Machine-learning estimates, not calculations

Crystal	Symmetry	Case	Method	Result
corundum alumina	-	interstitial Cu diffusion, q = 0	estimated HSE06 hybrid DFT	migration barrier 1.5 eV
4H-silicon carbide	#186	pair made of interstitial O and interstitial Fe (Oᵢ–Feᵢ)	ML-estimated HSE06 hybrid DFT	Eb ((Feᵢ–Oᵢ)⁻ from Feᵢ⁺ + Oᵢ²⁻, positive means attraction) 1.72 eV